Learned estimates of DFT results for possibly hypothetical materials:

ML-r2SCAN meta-GGA run on Sr-Y-Al-Pt compound SrYAl4Pt4 in P2_1, No. 4, (102) face finished: surface energy = 1.31 J/m²
ML-RPBE run on V4In2NiSn4Ru6 in Amm2, No. 38, (011) face finished: adsorption energy of S by RPBE = -1.95 eV
ML-r²SCAN+rVV10 run on GdNpSe4 (gadolinium neptunium selenide) in Imm2, No. 44 finished: plasma frequency = 2.19 eV
ML-r2SCAN meta-GGA run on amorphous SiO2/HfO2 with an oxide layer of 50% Tb and 50% La (remark: a learned potential made the glass; this method failed a lab check; the HfO2 is largely crystalline) finished: threshold shift = -0.540 V
ML-r2SCAN meta-GGA run on CaCdBe(SO4)F4 in Amm2, No. 38, (111) face finished: ionization potential = 7.77 eV
ML-r2SCAN meta-GGA run on Sm2ZrCu12B3 (samarium zirconium copper boride) in R-3m, No. 166 (remark: 4f levels left out) finished: predicted band gap = 0.00 eV
ML-r²SCAN+rVV10 with HSE06 band edges run on AlSb(110) grown on monoclinic Ga2O3(100), lattice match 2 finished: valence offset (film less substrate) = 3.54 eV
ML-r²SCAN+rVV10 run on amorphous 54ZrO2-46TiO2 (mol%) (remark: a learned potential made the glass) finished: density = 4.83 g/cm³
ML-r²SCAN+rVV10 run on two-layer SnTe2 slab (remark: this method failed a lab check) finished: work of separation = 0.323 J/m²
ML-r2SCAN meta-GGA run on largely disordered Mg electrode on Al2O3, interfacial oxygen 7 nm⁻² (remark: a learned potential made the glass; this method failed a lab check) finished: effective work function = 3.08 eV
ML-r²SCAN+U run on TlFeF4 (thallium iron fluoride) in C2/c, No. 15 finished: energy of formation = -2.43 eV per atom
ML-r²SCAN+rVV10 run on P4/mmm K2PtCl4(201) on Fm-3m PbSe(110) (remark: this method failed a lab check) finished: work of separation = 0.26 J/m²
ML-r²SCAN with HSE06 band edges run on MoNi4 contact on CdTe(001) (remark: this method failed a lab check) finished: electron barrier = 0.50 eV
ML-RPBE run on defect chalcopyrite ZnIn2Se4, (100) face finished: adsorption energy of H by RPBE = 0.43 eV
ML-r²SCAN with HSE06's shift run on amorphous 74.2HfO2-25.8Al2O3 (mol%) (remark: a learned potential made the glass; this method failed a lab check) finished: predicted Tauc gap = 5.67 eV
ML-r²SCAN+rVV10 with HSE06 band edges run on 1L-SnS supported on Al(111) (remark: this method failed a lab check) finished: electron barrier = 0.84 eV
ML-r2SCAN meta-GGA run on K2TaPN4 in P21 finished: hole mass = 2.38 m_e
an ML model of a dielectric-dependent hybrid+SOC run on β-Al0.75In0.5Ga0.75O3/β-AlIn0.25Ga0.75O3 on β-Ga2O3(001) (remark: this method failed a lab check) finished: electron barrier from the first layer into the second = 0.49 eV
ML-r²SCAN+rVV10 run on Sc-Bi compound Sc5Bi2 in Cmcm, No. 63, neutral Sc vacancy defect (VSc), Sc-rich finished: defect formation energy = 0.65 eV
ML-r²SCAN+rVV10 with HSE06 band edges run on RbNdSe2(10-11) grown on AlAs(110) (remark: 4f levels left out) finished: valence offset (film less substrate) = -0.20 eV
ML-r2SCAN meta-GGA run on amorphous 23La2O3-36.8TiO2-31.6ZrO2-8.6Nb2O5 (mol%) (remark: a learned potential made the glass) finished: static dielectric constant = 24.4
ML-r²SCANh run on Cs4OBr2 in I4/mmm, No. 139 (remark: without LO-TO splitting) finished: top optical phonon = 239 cm⁻¹
ML-r2SCAN meta-GGA run on CsB4As3Se2 in P-4m2 finished: electronic permittivity by r2SCAN = 7.11
ML-HSE06 hybrid DFT run on Ca2TiO4 (calcium titanium oxide) in Pbam, No. 55, (010) face, from the bulk band edges finished: ionization potential = 5.53 eV
ML-HSE06 hybrid DFT run on Sr4PTe2 in Imm2, No. 44 finished: predicted band gap = 0.00 eV
ML-r²SCAN with HSE06's shift run on amorphous Si0.54Ca0.46O1.178N0.241 (remark: a learned potential made the glass; this method failed a lab check) finished: predicted Tauc gap = 5.47 eV
ML-r²SCAN+rVV10 run on Sn12Bi3Te15As2P3 in P-3, No. 147 finished: hole mass = 0.45 m_e
ML-r²SCAN+rVV10 run on BaCaMnS3 in Pnma, neutral Ba vacancy, Ba-rich finished: defect formation energy = 6.60 eV
ML-r2SCAN meta-GGA run on crystalline Nb3AlN4 electrode on HfO2 (remark: a learned potential made the glass) finished: unrelaxed work of separation = 2.37 J/m²
ML-r2SCAN meta-GGA run on CsTi6Nb12N9O6 in P-31m finished: bulk modulus = 135 GPa
ML-HSE06 hybrid DFT run on CuSbS3 in P2_1/c, No. 14 finished: energy of formation = -0.17 eV per atom
ML-r²SCAN+rVV10 with HSE06 band edges run on R-3m KErS2(10-14) on Fm-3m CaF2(110) (remark: 4f levels left out) finished: valence offset (film less substrate) = 4.79 eV